Cd2ZnNpO6 (space group R3) by ML-r²SCAN → modulus of elasticity in tension 103 GPa
BaPdO3 (space group Cmcm) by ML-r²SCAN+SOC → α (VB spin splitting) 0.0000 eV Å
BaPr2Y2O7 (space group P42/mnm) by ML-r²SCAN (remark: 4f levels left out) → predicted bandgap volume deformation potential αV -2.03 eV
tetragonal BaAg₂GeS₄ (space group I-42m, tetragonal) by ML-r²SCAN → magnetization M 0.000 μ_B/atom